# Properties predicted by machine learning for materials that may not exist (not first-principles results)

Within ML-r²SCAN with HSE06 band edges, Er on V's site in Ca3VSn2O8 in Fd-3m (remark: further charges may be stable; 4f levels left out) is found to have a (0/-1) CTL above the VBM of 1.76 eV.

Within ML-r2SCAN meta-GGA, RbAlS3 in C2 is found to have an isotopically pure average lattice thermal conductivity at 300 K (r2SCAN, BTE) of 0.77 W/m-K.

Within ML-r2SCAN meta-GGA, Hf₅Pd₃ in R3̄ is found to have a free-carrier plasma frequency of 2.19 eV.

a-Se₅₂As₂₄Te₂₄ was studied in ML-HSE06 hybrid DFT (remark: a learned potential made the glass), where its predicted band gap excluding tail states equals 1.75 eV.

Within ML-r2SCAN meta-GGA, Co₆₀Ta₂₅Fe₁₅ metallic glass (remark: a learned potential made the glass) is found to have a mass density ρm of 11.69 g cm⁻³.

Within ML-r²SCAN+rVV10, calcium hexaboride-structured LaB₆(111) with a Ta(110) overlayer (remark: this method failed a lab check) is found to have a work of separation (WoS) of 3.30 J/m2.

Ca5Pd6Pt4 in Im-3m was studied in ML-r2SCAN meta-GGA, where its intrinsic resistivity at 300 K equals 21.3 uOhm cm.

Within ML-r2SCAN meta-GGA, ScAl₃/AlAs(001) is found to have an interface energy of 0.70 J/m2.

Within ML-DD-r²SCANH with spin-orbit coupling, CsKPtSe₂ in Imm2 is found to have a predicted band gap of 2.38 eV.

Ca vacancy in Ca3MgS4 in P4/mmm was studied in ML-r²SCAN+rVV10 with HSE06 band edges (remark: further charges may be stable), where its (0/-1) CTL above the VBM equals 0.73 eV.

Within ML-r2SCAN meta-GGA, Li6O2Te in Pnma is found to have an isotopically pure average lattice thermal conductivity at 300 K (r2SCAN, BTE) of 2.20 W/m-K.

Cu₂ZnBS₃Cl in Pmn2₁ was studied in ML-HSE06 hybrid DFT, where its predicted band gap equals 2.91 eV.

Within ML-r²SCAN with HSE06's shift, amorphous La49Ta43Al8 oxide (remark: a learned potential made the glass; this method failed a lab check) is found to have a predicted Tauc bandgap Eg of 5.14 eV.

a-La₂O₃-SiO₂-Al₂O₃-B₂O₃ (29.7 mol% La₂O₃, 17.2 mol% Al₂O₃ and 9.4 mol% B₂O₃, balance SiO₂) was studied in ML-r²SCAN+rVV10 (remark: a learned potential made the glass), where its E equals 78 GPa.

Within ML-r2SCAN meta-GGA, Bi₂O₂Se in Pnnm is found to have an optical permittivity ε_opt of 10.1.

Within ML-r²SCAN+U, Sr₂CuNi₂V₃O₁₂ in C2/c is found to have a conduction-band effective mass of 9.1 m_0.

Al-site Cr (CrAl) in Ag₂Al₂Te₃S in C2 was studied in ML-HSE06 hybrid DFT (remark: further charges may be stable), where its (+1/0) CTL above the VBM equals 0.02 eV.

Ni₄Bi₂IrO₉ in P1 was studied in ML-r2SCAN meta-GGA, where its heat of formation equals -1.12 eV atom⁻¹.

The (112̄1) surface of Sc₂In in P6̄2m was studied in ML-r2SCAN meta-GGA, where its DFT-r2SCAN adsorption energy of atomic chlorine equals -3.33 eV.

Within ML-r²SCAN+rVV10 with HSE06 band edges, TaS₂(0001)/rhombohedral Al₂O₃(011̄2) (remark: this method failed a lab check) is found to have an n-type Schottky barrier height of 5.58 eV.

Within ML-r2SCAN meta-GGA, Pd₄Cu₂Ag in R3̄m is found to have a free-carrier plasma frequency of 5.89 eV.

Within ML-r2SCAN meta-GGA, CsPaF₆ in R3̄ is found to have a conduction-band effective mass of 48 m_0.

The (101) surface of Tb3PdSi2 in Pnma was studied in ML-r2SCAN meta-GGA, where its E_vac − EF equals 2.93 eV.

Within ML-r2SCAN meta-GGA, Ag₃TlIn₂O₆ in C2/m is found to have a hole effective mass mh* of 1.57 m_0.